Crystal; System; Method; Energy to exchange two nearby atoms [eV]
Y2Ru2O7 pyrochlore; Y_Ru + Ru_Y antisite pair, charge: 0; ML-r²SCAN; 2.9